ML estimates (not calculations):

## non-crystalline titanium niobium oxide (Ti0.6Nb0.4O2.2)
ML-r²SCAN+rVV10 results
remark: a learned potential made the glass
mass density ρ_m: 4.2 g/cc

## NaBe6Al4SbO15 (R3m)
ML-HSE06 hybrid DFT results
estimated energy gap: 5.7 eV

## GaSb/Al0.9375Ga0.0625As0.25Sb0.75 heterojunction, strained to InAs (110)
ML-HSE06 + spin-orbit coupling results
remark: this method failed a lab check
valence band offset ΔE_v (positive if lower in Al0.9375Ga0.0625As0.25Sb0.75): 0.6 eV

## HfAsTe(112) surface (P4/nmm)
ML-r²SCAN+rVV10 results
work function Φ: 4.6 eV